Machine-learning estimates for real and hypothetical materials:

When SrAl2O4 (P21/m) is calculated with ML-DD-r²SCANH, the predicted band gap is 8.29 eV.
When SrBiNbO6 (P312) is calculated with an ML model of an optimally tuned hybrid with spin-orbit coupling, the predicted band gap is 3.63 eV.
We ran ML-HSE06+D3 on CuCo2S4 (P2/m) and found that its predicted band gap is 0.00 eV.
When Cs2RbDy3S6 (Pm) is calculated with ML-DD-r²SCANH with spin-orbit coupling (remark: 4f levels left out), the predicted band gap is 3.62 eV.
We ran ML-HSE on Cs6KNaAs4Au4 (Pm) and found that its predicted band gap is 1.43 eV.
When LiBaCuSnO4 (I-4) is calculated with ML-HSE, the predicted band gap is 1.89 eV.
When ScBi3Se8 (Pmc21) is calculated with ML-HSE, the predicted band gap is 1.12 eV.
When CoIn2Se4 (I-42m) is calculated with ML-HSE, the predicted band gap is 1.87 eV.
We ran ML-HSE on Rb6MnBe3F16 (I4/mmm) and found that its predicted band gap is 4.38 eV.
When Ba2BeTe3 (Pnma) is calculated with an ML model of an optimally tuned hybrid with spin-orbit coupling, the predicted band gap is 2.29 eV.
When La7C3I10 (P-1) is calculated with ML-HSE, the predicted band gap is 0.06 eV.
We ran ML-G0W0 with spin-orbit coupling on SnGe7S8 (R3m) and found that its predicted band gap is 1.47 eV.
We ran ML-HSE on Cs3Sr2CaCl9 (P-3m1) and found that its predicted band gap is 6.62 eV.
When HfSnGeS4 (Pnma) is calculated with ML-HSE, the predicted band gap is 1.46 eV.
When Pt2SnVSe6 (P63/mcm) is calculated with ML-HSE, the predicted band gap is 0.00 eV.
When Ba2Cu4Sn3Bi (P-4m2) is calculated with ML-HSE, the predicted band gap is 0.00 eV.
We ran ML-HSE on Tc3Ga3Ge2As (C2) and found that its predicted band gap is 0.28 eV.
When AgBiGe2Se6 (C2/c) is calculated with ML-HSE, the predicted band gap is 1.25 eV.
We ran ML-HSE on K3Mn3FeAg2Br8F9 (P-3m1) and found that its predicted band gap is 0.15 eV.
We ran ML-HSE06 with spin-orbit coupling on BaPd2Bi2 (I4/mmm) and found that its predicted band gap is 0.00 eV.
We ran ML-HSE on LiCr4Cd6In7Se23 (F-43m) and found that its predicted band gap is 0.97 eV.
When Y6MgS8 (C2/m) is calculated with ML-HSE, the predicted band gap is 0.00 eV.
When Ce3Ni6SbS7 (P6/mmm) is calculated with ML-HSE, the predicted band gap is 0.00 eV.
We ran ML-HSE on Zn3MoN4 (Pnma) and found that its predicted band gap is 3.08 eV.